ML-r²SCAN with HSE06 band edges gives a nickel monophosphide/aluminum phosphide (001) Schottky junction (remark: this method failed a lab check) an n-type barrier height of 0.83 eV.
ML-r²SCAN with HSE06 band edges predicts that a Zr5Si3/AlGaN2(0001) Schottky junction (remark: this method failed a lab check) has an n-type barrier height of 0.72 eV.
ML-r²SCAN with HSE06 band edges predicts that VP4 on GaN(000-1) (remark: this method failed a lab check) has an n-type barrier height of 0.39 eV.
ML-r²SCAN with HSE06 band edges gives a nickel germanide/β-Ga2O3(001) Schottky junction (remark: this method failed a lab check) an n-type barrier height of 0.94 eV.
ML-r²SCAN with HSE06 band edges gives a CaBi2/F-terminated diamond(111) Schottky junction (remark: this method failed a lab check) an n-type barrier height of 0.69 eV.
ML-r²SCAN with HSE06 band edges predicts that a Zr3Cu4Si2/silicon(100) Schottky junction (remark: this method failed a lab check) has an n-type barrier height of 0.24 eV.
ML-r²SCAN with HSE06 band edges predicts that a cobalt monosilicide/zinc oxide (10-10) Schottky junction (remark: this method failed a lab check) has an n-type barrier height of -0.11 eV.
ML-r²SCAN with HSE06 band edges gives an YRh/indium phosphide (110) Schottky junction (remark: this method failed a lab check) an n-type barrier height of 0.15 eV.
ML-r²SCAN with HSE06 band edges predicts that a MgAg/zinc telluride (001) Schottky junction (remark: this method failed a lab check) has an n-type barrier height of 0.84 eV.
ML-r²SCAN with HSE06 band edges gives RhBi on ZnO(0001) (remark: this method failed a lab check) an n-type barrier height of -0.57 eV.
ML-r²SCAN with HSE06 band edges gives a Ni5Ga3/silicon(100) Schottky junction, with La segregation (remark: this method failed a lab check) an n-type barrier height of 0.37 eV.
ML-r²SCAN with HSE06 band edges gives an Y3Au2/4H-SiC(000-1) Schottky junction (remark: this method failed a lab check) an n-type barrier height of 1.70 eV.
ML-r²SCAN with HSE06 band edges predicts that MgAg on InP(110) (remark: this method failed a lab check) has an n-type barrier height of 0.26 eV.
ML-r²SCAN with HSE06 band edges predicts that ZrIr2 on SiGe(110) (remark: this method failed a lab check) has an n-type barrier height of 0.61 eV.
ML-r²SCAN with HSE06 band edges gives a platinum dibismuthide/3C-SiC(110) Schottky junction (remark: this method failed a lab check) an n-type barrier height of 0.71 eV.
ML-r²SCAN with HSE06 band edges predicts that Zr2Si on ZnO(000-1) (remark: this method failed a lab check) has an n-type barrier height of 0.13 eV.
ML-r²SCAN with HSE06 band edges predicts that ErSi on ZnO(0001) (remark: this method failed a lab check; 4f levels left out) has an n-type barrier height of -0.59 eV.
ML-r²SCAN with HSE06 band edges gives a tungsten carbide/zinc telluride (001) Schottky junction (remark: this method failed a lab check) an n-type barrier height of 1.30 eV.
ML-r²SCAN with HSE06 band edges predicts that a tungsten carbide/gallium phosphide (100) Schottky junction (remark: this method failed a lab check) has an n-type barrier height of 1.08 eV.
ML-r²SCAN with HSE06 band edges gives Zr2Ag on 6H-SiC(000-1) (remark: this method failed a lab check) an n-type barrier height of 1.07 eV.
ML-r²SCAN with HSE06 band edges gives a LaRh3/indium phosphide (100) Schottky junction (remark: this method failed a lab check) an n-type barrier height of 0.18 eV.
ML-r²SCAN with HSE06 band edges predicts that a rhodium dioxide/silicon(111) Schottky junction, with In segregation (remark: this method failed a lab check) has an n-type barrier height of 0.57 eV.
ML-r²SCAN with HSE06 band edges predicts that a Mg2Au/zinc telluride (001) Schottky junction (remark: this method failed a lab check) has an n-type barrier height of 0.90 eV.
ML-r²SCAN with HSE06 band edges gives a Ta2Co/aluminum nitride (0001) Schottky junction (remark: this method failed a lab check) an n-type barrier height of 2.72 eV.